## β-Al0.75Ga1.25O3/β-Al0.75In0.25GaO3 on β-Al0.75In0.5Ga0.75O3(001)
an ML model of a dielectric-dependent hybrid + SOC results
remark: this method failed a lab check
band offset VBM(first layer) − VBM(second layer): 0.02 eV

## CsAu (110) [Pm-3m]/TaON (100) [P21/c]
ML-r²SCAN+rVV10 with HSE06 band edges results
band offset VBM(film) − VBM(substrate): 2.26 eV

## Zr4CoGe (space group P4/mcc)
ML-DFT (PBEsol) results
resistivity ρ at 300 K: 110 micro-ohm cm

## SrF2 (110) (fluorite structure)/Pt (111) interface
ML-r²SCAN+rVV10 results
remark: this method failed a lab check
work of interfacial separation per unit area: 0.53 J/m^2

## Ba4Nb2O9 (space group #176), H_O, at the allowed chemical potentials that minimize its formation energy
ML-r²SCAN with HSE06 band edges results
remark: further charges may be stable
defect formation enthalpy with the Fermi energy at midgap: 0.10 eV

## monolayer BiOBr on NiSi2(111)
ML-r²SCAN+rVV10 results
unrelaxed W_sep: 0.27 J/m^2

## ScGaHfO5 (space group #36)
ML-DFT (r2SCAN) results
B0: 170 GPa

## LiMn6Se8 (space group #148)
ML-hybrid DFT (HSE06) results
predicted bandgap: 0.00 eV

## Ho (10-10) [P63/mmc] deposited on MgS (100) [Fm-3m], lattice match 2
ML-r²SCAN+rVV10 with HSE06 band edges results
remark: this method failed a lab check; 4f levels left out
n-SBH: 0.53 eV

## NaAg(NO3)2 (space group C2/c)
ML-DFT (r2SCAN) results
elastic shear modulus: 9.9 GPa

## Ti12Al2Zn2Ir3 (space group #200), (312) surface
ML-DFT (PBEsol) results
WF: 3.85 eV

## crystalline IrPt on amorphous ZrO2 with 4.5 O/nm² between them
ML-DFT (r2SCAN) results
remark: a learned potential made the glass
rigid work of separation: 2.01 J/m^2

## SrGd2O4 (100) [Pnma] on top of FePt (001) [P4/mmm]
ML-r²SCAN+rVV10 results
remark: this method failed a lab check
interface separation energy: 1.53 J/m^2

## PtSe2 (0001) [P-3m1] on top of SrAg5 (10-10) [P6/mmm], lattice match 4
ML-r²SCAN+rVV10 results
remark: this method failed a lab check
interface separation energy: 1.17 J/m^2

## Hf5Zr3N2 (space group Ibam), neutral Zr vacancy, Zr-rich
ML-DFT (r2SCAN) results
defect formation enthalpy ΔHf: 3.06 eV

## Rb2Ba3Ta2W2O15 (space group #164)
ML-DFT (r2SCAN) results
formation energy from the elements: -2.91 eV per atom

## Ag2SO4 (011) [Fddd] on top of MoN (10-11) [P63mc]
ML-r²SCAN+rVV10 results
remark: this method failed a lab check
interface separation energy: 1.94 J/m^2

## Ta2O5 (100) [C2/c]/SnS2 (0001) [P-3m1]
ML-r²SCAN+rVV10 with HSE06 band edges results
band offset VBM(film) − VBM(substrate): -1.30 eV

## Ge0.59Al0.34La0.07O1.79 glass
ML-hybrid DFT (HSE06) results
remark: a learned potential made the glass
predicted band gap Eg including band-tail states: 4.83 eV

## Si0.78Ta0.14Y0.08Ox glass
ML-hybrid DFT (HSE06) results
remark: a learned potential made the glass
predicted band gap Eg including band-tail states: 5.41 eV

## monolayer HfSe2 on Ru(10-10)
ML-r²SCAN+rVV10 results
unrelaxed W_sep: 1.51 J/m^2

## Y3HfCo8 (space group #160), (11-20) surface
ML-DFT (r2SCAN) results
WF: 3.61 eV

## Fm-3m CaO(100) on F-43m AlAs(110)
ML-r²SCAN+rVV10 with HSE06 band edges results
band offset VBM(film) − VBM(substrate): -2.02 eV

## BaNi2Ir (space group R3m), (0001) surface
ML-DFT (r2SCAN) results
surface energy per unit area: 0.62 J/m^2

## amorphous Ge43Ga4S36Se17
ML-r²SCAN+D3 results
remark: a learned potential made the glass
predicted band gap Eg excluding band-tail states: 1.71 eV

## Zr9Al3GaNi3Au8 (space group #160)
ML-DFT (r2SCAN) results
plasma frequency: 1.72 eV

## K2S (110) [Fm-3m]/C (111) [Fd-3m], lattice match 3
ML-r²SCAN+rVV10 with HSE06 band edges results
band offset VBM(film) − VBM(substrate): -0.29 eV

## Cu3VSe4 (space group #215), Se_i
ML-r²SCAN with HSE06 band edges results
remark: further charges may be stable
(0/-1) acceptor level above the valence band: 1.34 eV

## alpha-BaAlF5, (110) surface
ML-DFT (r2SCAN) results
surface energy per unit area: 0.51 J/m^2

## Bi6MgO7(PO4)2 (space group #5)
ML-GW (G₀W₀@r²SCAN) results
predicted bandgap: 4.57 eV

## amorphous Ta95Si5 oxynitride with 50% N
ML-r²SCAN+rVV10 results
remark: a learned potential made the glass
dens.: 8.70 g/cm³

## TaV2/AlAs (110) interface
ML-DFT (r2SCAN) results
interfacial energy γ: 0.68 J/m^2